Compound	Space group	Functional	Modulus of rigidity (G) [GPa]
Zr3C2	R-3m	ML-DFT-r2SCAN	70